Predictions of a model fitted to DFT for real and hypothetical materials:

ML-DFT-r2SCAN gives AlRh3Sn2 (#147) a reflectance (550 nm) of 51 %.
ML-r2SCAN+rVV10 with HSE06 band edges gives a film of Fm-3m Ca(100) on Pnma CaSnO3(010) (remark: this method failed a lab check) a hole barrier of 4.2 eV.
ML-r2SCAN with HSE06 band edges predicts that Mg2Y deposited on Si(111), with Ge segregation (remark: this method failed a lab check) has a hole barrier of 0.8 eV.
ML-DFT-HSE06 predicts that BaAu2PbTe4 (#23) has an electronic polarisability of 48 Å³ per formula unit.